Surrogate-model predictions

Compound & Method & Remark & Work of separation [J/m²] \\
\hline
cubic RuSi (100) grown on monoclinic YTaO$_{4}$ (001) & surrogate r²SCAN+rVV10 & - & 1.14 \\
Pbcn BiVO4(010) on P-31m BaSb2O6(10-11) & surrogate r²SCAN+rVV10 & - & 0.93 \\
rhombohedral Ni$_{3}$Se$_{2}$ (01$\bar{1}$2) grown on tetragonal CoPt (100) & surrogate r²SCAN+rVV10 & - & 2.34 \\
tetragonal WB (001) grown on fcc Cu (111) & surrogate r²SCAN+rVV10 & - & 3.98 \\
cubic CoSi$_{2}$ (110) grown on cubic Cs$_{2}$GeF$_{6}$ (110) & surrogate r²SCAN+rVV10 & this method failed a lab check: work of separation & 0.49 \\
orthorhombic CaAg (010) grown on cubic YB$_{12}$ (111) & surrogate r²SCAN+rVV10 & - & 2.76 \\
fcc Th (111) grown on MAX-phase Ti$_{2}$AlN (10$\bar{1}$0) & surrogate r²SCAN+rVV10 & - & 2.07 \\
hexagonal Pt$_{2}$B (0001) grown on cubic TlBr (110) & surrogate r²SCAN+rVV10 & this method failed a lab check: work of separation & 1.08 \\
cubic Rb$_{2}$Se (111) grown on cubic Ca$_{3}$BiN (110) & surrogate r²SCAN+rVV10 & - & 0.51 \\
hexagonal WN (0001) grown on cubic CoAl (110) & surrogate r²SCAN+rVV10 & - & 5.52 \\
Ga$_{2}$O$_{3}$ (11$\bar{2}$0) (corundum structure) with a Fe (110) overlayer & surrogate r²SCAN+rVV10 & this method failed a lab check: a work of adhesion's change between two substrates & 2.15 \\
Ni$_{2}$Si (101) (Co2Si structure) with a Pd (001) overlayer & surrogate r²SCAN+rVV10 & this method has passed no lab check, and failed one on pairs that react & 4.15 \\